crystal; space group; case; theory; ionization energy [eV]
GaAlSe2Br2; Pm; (111) surface; ML-r2SCAN+rVV10; 6.5
BaCaCdBi₂; Cmc2₁, orthorhombic; (010) slab; ML-DFT-r2SCAN; 2.8
BiSF; P6₃mc, hexagonal; (112̄0) slab; ML-DFT-r2SCAN; 5.7
FrTl₃Cl₄; Cmmm, orthorhombic; (130) slab; ML-r2SCAN+rVV10; 5.5